Rough figures, taken from calculations and perturbed at random

crystal; symmetry; case; theory; remark; result
InGaZnO4; P2/m; Sn occupying one Ga site and a vacancy on the In sublattice on neighbouring sites, an ordered alloy; approximate HSE06; "Sn_Ga–v_In(+2) can rearrange into a lower defect; the host may rearrange around Sn_Ga–v_In(+2); a lower state of Sn_Ga–v_In(+2) may be missing; Sn_Ga–v_In can rearrange into a lower defect; the host may rearrange around v_In(0)"; binding energy of the +2 complex 0.64 eV
4H-SiC; -; complex of Cl at a C site and Ti at a Si site; approximate HSE06; -; pair binding energy (Cl_C(0) + Ti_Si(0) → Cl_C–Ti_Si(0)) 1.08 eV
h-BN; P63/mmc; O_N-H_i complex; approximate HSE06; O_N–H_i(+2) is lower with its parts further apart; association energy for O_N(+1) + H_i(+1) → O_N–H_i(+2) -3.15 eV
wurtzite ZnO; -; Li substituting for Zn beside Ag in place of one Zn atom; approximate HSE06; "a level of Li_Zn(0) may be missing; Li_Zn probably holds its hole too weakly here"; binding energy of the neutral pair 0.94 eV
diamond; -; Mg substituting for C and the C_i defect on neighbouring sites; approximate HSE06; -; binding energy evaluated at the conduction band's bottom 1.52 eV
hafnon, HfSiO4; -; B at a site normally held by Si in the first coordination shell of the P_Si substitutional defect; approximate HSE06; -; complex binding energy with E_F at the valence band's top -0.26 eV
ferroelectric orthorhombic HfO2; -; complex of one La atom in place of a host Hf atom and N at a site normally held by O at nearest-neighbour separation; approximate HSE06; "La_Hf–N_O(+4) has rearranged away from the named sites; La_Hf–N_O(+4) may not be converged; the host may rearrange around La_Hf(+2); the host may rearrange around N_O(+7); N_O(+7) may not be converged"; binding energy (Fermi level at the host's own trapped hole's level) 0.44 eV
monoclinic ZrO2; P21/c; Sr on Zr's site next to Ta on Zr's site; approximate HSE06; the host may rearrange around Sr_Zr(0); binding energy in the neutral charge state 3.13 eV
α-Al2O3; -; C atom occupying an O site next to a Ti atom occupying an Al site; approximate HSE06; -; binding energy (attraction positive) for C_O(-1) + Ti_Al(+1) → C_O–Ti_Al(0) 1.51 eV
hexagonal La2O3; -; oxygen vacancy beside the lanthanum vacancy; approximate HSE06; -; binding energy (positive if they attract) (v_La(-3) + v_O(+2) → v_La–v_O(-1)) 1.57 eV
rutile TiO2; -; nearest-neighbor pair of Nb on the Ti site and Mg in place of one Ti atom; approximate HSE06; sensitive to the host's soft mode; binding energy of the -1 complex -0.1 eV
α-quartz SiO2; -; nearest-neighbour configuration of an interstitial Na atom and B substituting for Si; approximate HSE06; -; neutral binding energy 7.25 eV
wurtzite GaN; -; extra, interstitial H atom beside Ge at a Ga site; approximate HSE06; -; association energy for Ge_Ga(+1) + H_i(-1) → Ge_Ga–H_i(0) 0.54 eV
B1 MgO; -; Ga on Mg's site next to Ti on Mg's site; approximate HSE06; -; fixed-charge binding energy for Ga_Mg(+1) + Ti_Mg(+1) → Ga_Mg–Ti_Mg(+2) -0.68 eV
In0.5Ga0.5As, with In and Ga in alternate (001) planes (the real alloy is mostly random); -; Zn at a site normally held by Ga in the first coordination shell of substitutional Zn on the Ga site; approximate HSE06; -; energy released by the reaction Zn_Ga(-1) + Zn_Ga(-1) → Zn_Ga–Zn_Ga(-2) -0.52 eV
bixbyite In2O3; Ia-3; O at an interstitial site paired with the O_i defect at nearest-neighbour distance; approximate HSE06; -; pair binding energy for a Fermi level at the host's own trapped hole's level -1.01 eV
silicon; -; B on Si's site next to interstitial H; approximate HSE06; -; fixed-charge binding energy for B_Si(-1) + H_i(+1) → B_Si–H_i(0) 0.79 eV
cubic GaAs; -; As vacancy next to S on the As sublattice; approximate HSE06; "the host may rearrange around S_As–v_As(0); S_As–v_As can rearrange into a lower defect; v_As can rearrange into a lower defect"; binding energy, neutral complex from neutral partners 0.78 eV
monoclinic Ga2O3; -; N on O's site next to Zn on Ga's site; approximate HSE06; -; complex binding energy for total charge -2 -1.25 eV
zinc-blende CdTe; F-43m; nearest-neighbor pair of a Na atom occupying a Cd site and Na at a Cd site; approximate HSE06; -; binding energy (positive if they attract) (Fermi level at the conduction band's bottom) -0.22 eV
rutile GeO2; -; Al on Ge's site next to a vacancy of O; approximate HSE06; -; pair binding energy (Al_Ge(-1) + v_O(0) → Al_Ge–v_O(-1)) 0.45 eV
tetragonal SrTiO3; I4/mcm; Sc occupying one Ti site and substitutional Na on the Sr site side by side; approximate HSE06; "sensitive to the host's soft mode; the perfect host can distort, which the reference lacks"; defect-pair binding energy for Na_Sr(-1) + Sc_Ti(-1) → Na_Sr–Sc_Ti(-2) -0.92 eV
zinc-blende GaP; -; Si_Ga-Si_Ga complex; approximate HSE06; -; fixed-charge binding energy for Si_Ga(+1) + Si_Ga(+1) → Si_Ga–Si_Ga(+2) -0.5 eV
2H-WS2; P63/mmc; Mo_W substitution paired with a W vacancy; approximate HSE06; -; binding energy associated with Mo_W(0) + v_W(0) → Mo_W–v_W(0) 0.02 eV
HfZrO4; Pc; nearest-neighbour pair of the Al_Zr substitutional defect and the N-on-O substitution, an ordered alloy; approximate HSE06; -; E_B (neutral) 1.62 eV
bulk 2H-MoS2; -; F at a site normally held by S and substitutional F on the S site on neighbouring sites; approximate HSE06; -; binding energy with pair and constituents neutral 0.86 eV
zinc-blende ZnSe; -; Al replacing a Zn atom next to N in place of one Se atom; approximate HSE06; -; neutral binding energy 3.7 eV
rhombohedral perovskite LaAlO3; -; interstitial H next to interstitial H; approximate HSE06; -; binding energy at E_F = mid-gap 0.15 eV
fluorite CaF2; -; complex of substitutional Y on the Ca site and the H interstitial at nearest-neighbour separation; approximate HSE06; Y_Ca–H_i(+2) is lower with its parts further apart; fixed-charge binding energy for Y_Ca(+1) + H_i(+1) → Y_Ca–H_i(+2) -0.4 eV
bulk 2H-WSe2; -; P_Se-P_Se pair; approximate HSE06; P_Se–P_Se(0) has its parts in two layers; binding energy, neutral complex from neutral partners 0.53 eV
bixbyite Y2O3; -; complex of substitutional F on the O sublattice and a Ge_Y substitution; approximate HSE06; -; charge-conserving binding energy for F_O(+1) + Ge_Y(+1) → F_O–Ge_Y(+2) 0.44 eV